Predictions of a model fitted to DFT for real and hypothetical materials:

ML-r2SCAN meta-GGA predicts that intermetallic La4Y2MgZr5 (P4mm, #99) has a formation energy of 0.06 eV per atom.
ML-r2SCAN+rVV10 gives amorphous Ge36S29Te35 (remark: a learned potential made the glass) a modulus of elasticity in tension of 22.2 GPa.
ML-r2SCAN meta-GGA gives amorphous Se-La-Sn (23 at.% La and 10 at.% Sn, balance Se) (remark: a learned potential made the glass) a static dielectric constant of 21.8.
ML-r2SCAN with HSE06's shift predicts that amorphous Hf54Zr37Si9 oxynitride with 40% N (remark: a learned potential made the glass; this method failed a lab check) has an estimated Eg (Tauc) of 3.38 eV.
ML-r2SCAN meta-GGA gives Mg3In4Bi2SbPd8 (I4mm, #107) an estimated VBM–CBM gap of 0.00 eV.
ML-r2SCAN meta-GGA gives a neutral nitrogen vacancy in Zr4BN (I-4m2, #119) (nitrogen-rich environment) a formation enthalpy of 4.28 eV.
ML-r2SCAN meta-GGA gives strontium platinum germanide (Sr2Pt2Ge) (Immm, #71) an estimated VBM–CBM gap of 0.00 eV.
ML-r2SCAN meta-GGA gives the crystalline Ta3Ni/amorphous Al2O3 interface, interfacial oxygen 2 nm⁻² (remark: a learned potential made the glass; this method failed a lab check) an effective work function of 4.02 eV.
ML-r2SCAN meta-GGA gives the crystalline Zr3MoN4/amorphous HfO2 interface, interfacial oxygen 7 nm⁻² (remark: a learned potential made the glass) a work of adhesion Wad for rigid separation of 4.56 J m-2.
ML-r2SCAN+rVV10 gives ScHfIrPtSb2 (P21/c, #14) a modulus of elasticity in shear of 66 GPa.
ML-r2SCAN+rVV10 predicts that C9H21CuIN3 (P-1, #2) has an average electron effective mass of 1.56 m_e.
ML-r2SCAN+rVV10 gives the (120) surface of MgBeTe2 (Pmn21) a surface energy γ of 0.45 J m-2.
ML-r2SCAN meta-GGA predicts that ZrO(SeO3) (P21/m) has a bulk elastic modulus of 63 GPa.
ML-r2SCAN+rVV10 gives tetragonal Cr5B3(001)/cubic TaN(100) (remark: this method failed a lab check) a work of interfacial separation of 4.56 J m-2.
ML-r2SCAN meta-GGA gives amorphous As45Hf27Y17Zr11 oxide (remark: a learned potential made the glass) a static dielectric constant of 13.5.
ML-PBEsol+U gives manganese selenide (MnSe) (P63/mmc, #194) a static dielectric constant of 22.4.